Neural-network predictions for real and hypothetical materials (not calculations)

When PtAgSb (C2/m) is calculated with ML-DFT (r2SCAN), the interband part of Im ε(ω) at a photon energy of 1.5 eV is 25.2.
When ScAs2 (Cmce) is calculated with ML-r2SCAN+rVV10, the interband part of Im ε(ω) at a photon energy of 1.5 eV is 14.4.
We ran ML-DFT (r2SCAN) on Y2AlAg4Mo2O9 (Cm) and found that its interband part of Im ε(ω) at a photon energy of 1.5 eV is 2.70.
We ran ML-DFT (r2SCAN) on Ca2Zn4GaSn3 (P-4m2) and found that its interband part of Im ε(ω) at a photon energy of 1.5 eV is 17.0.
We ran ML-DFT (r2SCAN) on Ti4Sn2CN (P4332) and found that its interband part of Im ε(ω) at a photon energy of 1.5 eV is 19.5.
We ran ML-DFT (r2SCAN) on LaRh3PtBe (P6/mmm) and found that its interband part of Im ε(ω) at a photon energy of 1.5 eV is 33.2.
We ran ML-DFT (r2SCAN) on Mg3Ir2In (Fd-3m) and found that its interband part of Im ε(ω) at a photon energy of 1.5 eV is 27.0.
When ZrTa4Mo5 (P4/mmm) is calculated with ML-DFT (r2SCAN), the interband part of Im ε(ω) at a photon energy of 1.5 eV is 19.7.
We ran ML-DFT (r2SCAN) on AuZrSe4 (P2/m) and found that its interband part of Im ε(ω) at a photon energy of 1.5 eV is 8.8.
We ran ML-DFT (r2SCAN) on Mg3NiZn8 (R3m) and found that its interband part of Im ε(ω) at a photon energy of 1.5 eV is 45.9.
We ran ML-DFT (r2SCAN) on Ru2MgIn4Ge3 (P-4m2) and found that its interband part of Im ε(ω) at a photon energy of 1.5 eV is 24.2.
When ZrVGe2 (Immm) is calculated with ML-DFT (r2SCAN), the interband part of Im ε(ω) at a photon energy of 1.5 eV is 24.6.
We ran ML-DFT (r2SCAN) on La16In7Ag5 (C2/c) and found that its interband part of Im ε(ω) at a photon energy of 1.5 eV is 26.9.
We ran ML-DFT (r2SCAN) on CaIr2Zn9 (I41/amd) and found that its interband part of Im ε(ω) at a photon energy of 1.5 eV is 24.7.
We ran ML-DFT (r2SCAN) on Sr2CaNi6P12 (I4/mmm) and found that its interband part of Im ε(ω) at a photon energy of 1.5 eV is 11.8.
We ran ML-r2SCAN+rVV10 on AuTeSe3 (C2/m) and found that its interband part of Im ε(ω) at a photon energy of 1.5 eV is 12.8.
We ran ML-DFT (r2SCAN) on YIrAg11 (C2/m) and found that its interband part of Im ε(ω) at a photon energy of 1.5 eV is 22.0.
When MgGeGa14 (Cmmm) is calculated with ML-DFT (r2SCAN), the interband part of Im ε(ω) at a photon energy of 1.5 eV is 40.4.
We ran ML-r2SCAN+rVV10 on InAlSb (P63mc) and found that its interband part of Im ε(ω) at a photon energy of 1.5 eV is 36.5.
When HfZrBiP (P-3m1) is calculated with ML-DFT (r2SCAN), the interband part of Im ε(ω) at a photon energy of 1.5 eV is 21.4.
We ran ML-DFT (r2SCAN) on YbRh2GeB (I4mm) and found that its interband part of Im ε(ω) at a photon energy of 1.5 eV is 18.3.
When Mg9In9Co4Ag6Ir3 (Amm2) is calculated with ML-DFT (r2SCAN), the interband part of Im ε(ω) at a photon energy of 1.5 eV is 28.8.
When spinel nickel cobalt sulphide is calculated with ML-DFT (r2SCAN), the interband part of Im ε(ω) at a photon energy of 1.5 eV is 15.8.
We ran ML-DFT (r2SCAN) on CeNiB12 (F-43m) and found that its interband part of Im ε(ω) at a photon energy of 1.5 eV is 14.8.